Predictions of a model fitted to DFT for known or invented materials (not calculations)

Crystal	Space group	System	Method	Remark	IP [eV]
La₃NS₃(100) slab	#62	-	ML-r²SCAN	-	5.0
Cu₂NaNbSe₄(010) slab	#40	-	ML-r2SCAN+rVV10	-	4.9
Si₂Te₃(001) slab	#5	-	ML-r2SCAN+rVV10	-	5.4
Er2Sn2O7	Cc	(010) surface	ML-r²SCAN	4f levels left out	6.1
IrICl2	C2	(001) surface	ML-r²SCAN	-	6.1
MnInSiO5	Pnnm	(110) surface	ML-r²SCAN	-	6.7
DySbTe₃(112̄0) slab	#160	-	ML-r2SCAN+rVV10	4f levels left out	4.9
AgAsBr₂C₄O₄(010) slab	#7	-	ML-r2SCAN+rVV10	-	6.5
Pb2BrCl3	C2/m	(221) surface	ML-r2SCAN+rVV10	-	7.1
AlGaO₃(013) slab	#62	-	ML-r²SCAN	-	7.2
O₄PrV(116) slab	#119	-	ML-r2SCAN+rVV10	4f levels left out	7.1
C₁₂H₈N₂O₄Zn(0001) slab	#164	-	ML-r²SCAN	-	6.0
HfMg₆N₈Sn₂(100) slab	#92	-	ML-r²SCAN	-	4.4
Hg₃S₄Zn(100) slab	#215	-	ML-r²SCAN	-	5.8
Ba3Zr2O7	Cmc21	(100) surface	ML-r²SCAN	-	4.0
Ca₂NbO₆Sc(101̄) slab	#11	-	ML-r²SCAN	-	5.4
Ga₅N₆Sb(110) slab	#36	-	ML-r2SCAN+rVV10	-	5.5
Mn₃O₆Se(011̄2) slab	#148	-	ML-r²SCAN	-	4.8
MgCd2O3	P-3m1	(10-10) surface	ML-r²SCAN	-	6.1
Ag₄Se₂Si₄Te₇(100) slab	#1	-	ML-r2SCAN+rVV10	-	5.2
Ba₂O₈Te₃(110) slab	#15	-	ML-r²SCAN	-	5.6
O₃ScTl₃(131̄) slab	#12	-	ML-r²SCAN	-	4.6
Al₂As₂C₂Co₆O₂₃(111̄) slab	#15	-	ML-r²SCAN	-	6.9
P₂S₃Se₂(112̄0) slab	#189	-	ML-r²SCAN	-	5.8
B₂₂Mg₂P₄RaS₆(110) slab	#111	-	ML-r2SCAN+D4	-	4.5
Fe₄O₈Pb(201̄) slab	#12	-	ML-r²SCAN	-	6.7
Cd₂O₄Ti(111) slab	#55	-	ML-r2SCAN+rVV10	-	5.9
Be2Zn2N2IBr	Pbca	(010) surface	ML-r2SCAN+rVV10	-	6.1
AgAs₂Mg₃O₁₂SrV(110) slab	#15	-	ML-r2SCAN+rVV10	-	5.7
C₆H₆N₄S₂(011) slab	#14	-	ML-r²SCAN	-	5.8
Ga₂O₃(010) slab	#12	-	ML-r²SCAN	-	7.1
Li₂Se₂Sr(0001) slab	#164	-	ML-r²SCAN	-	4.7